Estimated by a model fitted to DFT

formula; functional; remark; ideal work of separation [J/m^2]
Hf (0001) on top of NbPd₃ (101); ML-r²SCAN+rVV10; -; 4.39
P21/m MoTe2(001) on Fddd InOF(011); ML-r²SCAN+rVV10; this method failed a lab check: work of separation; 0.41
SnO (001) on top of SrN₂O₆ (100); ML-r²SCAN+rVV10; -; 0.24
NbGa₃ (112) on top of RhSi (100); ML-r²SCAN+rVV10; -; 2.57
P-3m1 CaZn2P2(0001) on F-43m AlP(111)A; ML-r²SCAN+rVV10; -; 1.41
Fm-3m Al(110) on I-42d CuInS2(101); ML-r²SCAN+rVV10; this method failed a lab check: work of separation; 1.1
HfB₂ (0001) on top of Nb₂O₅ (100); ML-r²SCAN+rVV10; this method failed a lab check: work of separation; 3.53
La₂Zr₂O₇ (110) on top of YF₃ (010); ML-r²SCAN+rVV10; -; 0.8
hexagonal La (0001) on top of ZnO₂H₂ (010); ML-r²SCAN+rVV10; this method failed a lab check: work of separation; 1.93
HfIr₃ (100) on top of TiH₂ (101); ML-r²SCAN+rVV10; -; 4.42
Zr₅Te₄ (100) on top of Cu₂SiSe₃ (010); ML-r²SCAN+rVV10; this method failed a lab check: work of separation; 1.03
F-43m ScPtSb(110) on Cmce Ba5Sb4(201); ML-r²SCAN+rVV10; -; 1.43
perovskite CaSnO₃ (001) on top of ZnSnP₂ (100); ML-r²SCAN+rVV10; -; 0.96
BaAu₂P₄ (001) on top of Si (111); ML-r²SCAN+rVV10; -; 2.09
Pnma CaZrO3(010) on P4/nmm LiOH(001); ML-r²SCAN+rVV10; -; 0.88
HfSi (210) on top of TaN (10-10) [P-62m]; ML-r²SCAN+rVV10; -; 3.43
Pd₃Sn (111) on top of Ag₂SO₄ (001); ML-r²SCAN+rVV10; this method failed a lab check: work of separation; 1.17
Y₂C₃ (100) on top of ZnSe (100); ML-r²SCAN+rVV10; this method failed a lab check: work of separation; 1.78
Ni (111) on top of TiO (20-1); ML-r²SCAN+rVV10; -; 3.61
Fd-3m C(100) on P63mc ZnO(10-10); ML-r²SCAN+rVV10; -; 2.67
Pm-3m SrHg(111) on C2/m TaSb2(10-1); ML-r²SCAN+rVV10; -; 1.63
film of Cd (0001) on 4H-type SiC (10−10); ML-r²SCAN+rVV10; this method failed its lab check; 1.75
V₂GaC (10-10) on top of Hf₂Si (101); ML-r²SCAN+rVV10; -; 2.41
Zr (0001) on top of NaInSe₂ (11-20); ML-r²SCAN+rVV10; this method failed a lab check: work of separation; 2.34
β-W (100) on top of LaGa₂ (0001); ML-r²SCAN+rVV10; -; 3.96
I41/amd SrCu2O2(100) on Fm-3m K2Se(111); ML-r²SCAN+rVV10; -; 0.76
P63/m Nb3S4(10-10) on Ia-3d Y3Al5O12(110); ML-r²SCAN+rVV10; this method failed a lab check: work of separation; 1.96
Fm-3m Pd(110) on Pnma CaZrO3(100); ML-r²SCAN+rVV10; this method failed a lab check: work of separation; 1.62
RbLaS₂ (0001) on top of Mg₂Sn (111); ML-r²SCAN+rVV10; -; 0.18
TiSe (10-10) on top of Sr₂Nb₅O₉ (001); ML-r²SCAN+rVV10; -; 0.82
RuAl (100) on top of RuO₂ (100); ML-r²SCAN+rVV10; -; 3.74
Rb₂O (110) on top of SrNiF₆ (10-10); ML-r²SCAN+rVV10; -; 1.81